Machine-learning estimates for possibly hypothetical materials:

Calculations on monoclinic Na₂CuNbS₄ (C2, monoclinic) with ML-r2SCAN+rVV10 yield an effective electron mass in the c direction of 2.29 mₑ.

Calculations on orthorhombic PrCo₂P₂ (Fddd, orthorhombic) with ML-r²SCAN yield a longitudinal speed of sound of 5.86 km/s.

With ML-r2SCAN+rVV10 shifted to the HSE06 gap, we obtain for triclinic InPSe₃S (P1, triclinic) a refractive index n in the crystallographic c direction at λ = 589 nm of 2.70.

With ML-HSE, we obtain for Na2Al8In3B3Se16 (Pmmn) an estimated smallest direct band-gap energy E_g,dir of 1.95 eV.

With ML-r²SCAN, we obtain for BaCaMo2O8 (I-4m2) a wavenumber of the highest-lying longitudinal polar phonon of 950 cm⁻¹.

With ML-r2SCAN+rVV10, we obtain for trigonal MnTi₂Se₆ (P-3m1, trigonal) a net magnetization of 0.191 T.

Calculations on tetragonal CeMnRuCa₂ (I-4m2, tetragonal) with ML-r²SCAN yield a net magnetization of 0.041 T.

Calculations on rhombohedral BaPt₄P₆ (R-3, rhombohedral) with ML-r²SCAN yield a Poisson's coefficient ν of 0.269.

Calculations on triclinic Nd₂Cu(SO₄)₂(TeO₃)₂ (P-1, triclinic) with ML-r2SCAN+U (remark: 4f moments left out) yield a net magnetization of 0.024 T.

With ML-r²SCAN, we obtain for tetragonal Ba₂TcO₄ (I4/mmm, tetragonal) an effective electron mass in the c direction of 3.1 mₑ.

Calculations on triclinic Mg₄V₁₆InCuSe₂O₃₆ (P-1, triclinic) with ML-r²SCAN yield an energy gain of the FM state over the most stable alternative spin configuration of 0 meV per magnetic atom.

Calculations on rhombohedral La₁₃Cu₂Bi₃N₈ (R3m, rhombohedral) with ML-r²SCAN yield a mean sound velocity v_m of 2.38 km/s.

With ML-r²SCAN, we obtain for rhombohedral Hf₃SiCo₈ (R-3m, rhombohedral) a net magnetization of 0.646 T.

Calculations on InP3 on 6H-SiC(000-1) with ML-r2SCAN with HSE06 band edges (remark: this method failed a lab check) yield a hole injection barrier of 1.78 eV.

Calculations on Ca4FeMo3O12 (P-1) with ML-r2SCAN+U and HSE06 yield a wavenumber of the highest-lying longitudinal polar phonon of 749 cm⁻¹.

Calculations on monoclinic Y₁₀Mn₁₂Co₅Ir₁₈ (C2/m, monoclinic) with ML-r²SCAN yield an ε″ (interband, 1.5 eV) of 31.0.

With ML-r2SCAN+rVV10 shifted to the HSE06 gap, we obtain for C4H13GaN2 (P1) a n(0) of 1.61.

Calculations on InGa3S4 (P4/nbm) (at 300 K) with ML-r2SCAN+rVV10 yield a κ_lat of 5.2 W/(m·K).

With ML-r²SCAN, we obtain for SrInB4Ir6 (P63/mcm) a longitudinal speed of sound of 5.19 km/s.

With ML-r²SCAN, we obtain for tetragonal VCrSn₂Pt₈Au (I4/mmm, tetragonal) an energy gain of the FM state over the most stable alternative spin configuration of -22 meV per magnetic atom.

Calculations on monoclinic Ca₂Sc₂(B₂O₅)(BO₃)₂ (C2/c, monoclinic) (at T = 300 K) with ML-r²SCAN yield a median velocity of the phonons responsible for heat conduction of 3.30 km/s.

With ML-r2SCAN+SOC, we obtain for orthorhombic Cs₂NbSnI₂Cl₅ (Ibca, orthorhombic) a r2SCAN+SOC band gap of 0.87 eV.

With ML-r2SCAN+SOC, we obtain for Sr6Ca2MgTe9 (P-3m1) a conduction band spin-splitting energy of 0.0 meV.

With ML-r²SCAN, we obtain for tetragonal Fe₅Zn₂Au (I4cm, tetragonal) an ε″ (interband, 3 eV) of 12.3.